ML estimates for known or invented materials (not calculations)

strontium magnesium tantalum oxide SrMg3Ta4O10 (space group C2/m, No. 12)
functional: ML-r2SCAN
Young's modulus: 253 GPa

GaO(OH) (space group P63mc)
functional: ML-r²SCAN+rVV10
Young's modulus: 183 GPa

Zr8C3N4 (space group C2/m)
functional: ML-r²SCAN+rVV10
Young's modulus: 395 GPa

intermetallic SrY2In2 (space group P4/mbm, No. 127)
functional: ML-r2SCAN
Young's modulus: 67 GPa

Y8AsV4S3 (space group R-3m)
functional: ML-r2SCAN
Young's modulus: 108 GPa

intermetallic Ir4VSn3 (space group I4/mcm, No. 140)
functional: ML-r2SCAN
Young's modulus: 204 GPa

Zn7Ga (space group Fm-3m)
functional: ML-r2SCAN
Young's modulus: 43.1 GPa

V2Hf2Si2Ge5P5 (space group Cmcm, No. 63)
functional: ML-r2SCAN
Young's modulus: 233 GPa

intermetallic Ti3Co4Ga (space group Pmmm, No. 47)
functional: ML-r2SCAN
Young's modulus: 243 GPa

Zn4Pr2PSe3S2 (space group P3m1, No. 156)
functional: ML-r2SCAN
Young's modulus: 80 GPa

IrCu2 (space group I4/mmm)
functional: ML-r2SCAN
Young's modulus: 209 GPa

praseodymium tungsten sulfide Pr2W3S12 (space group C2/c, No. 15)
functional: ML-r2SCAN
Young's modulus: 29.9 GPa

CaPt2GaB (space group I-4m2)
functional: ML-r2SCAN
Young's modulus: 98 GPa

intermetallic CsBi3 (space group C222, No. 21)
functional: ML-r²SCAN+rVV10
Young's modulus: 17.3 GPa

hafnium technetium silicide HfTcSi4 (space group P21/m, No. 11)
functional: ML-r2SCAN
Young's modulus: 281 GPa

intermetallic La8Zn3IrRh3 (space group P1, No. 1)
functional: ML-r2SCAN
Young's modulus: 38.7 GPa

intermetallic Sc5Co2Al4 (space group Pbam, No. 55)
functional: ML-r2SCAN
Young's modulus: 147 GPa

CaYSi2 (space group Pmma)
functional: ML-r2SCAN
Young's modulus: 128 GPa

Co2ZrGa (space group Fm-3m)
functional: ML-r2SCAN
Young's modulus: 222 GPa

ZnSrOS (space group Pnma, No. 62)
functional: ML-r2SCAN
Young's modulus: 82 GPa

Hf5Mg3Sb12 (space group R-3)
functional: ML-r2SCAN
Young's modulus: 90 GPa

MnOs2SiCa (space group Cmcm, No. 63)
functional: ML-r2SCAN
Young's modulus: 167 GPa

FeZn4Al3 (space group P4mm)
functional: ML-r2SCAN
Young's modulus: 132 GPa

barium boride BaB (space group R-3m, No. 166)
functional: ML-r2SCAN
Young's modulus: 26.8 GPa